At the ML-r2SCAN level, tetragonal Ca2FeN [I4/mcm] shows a bulk modulus of 62 GPa.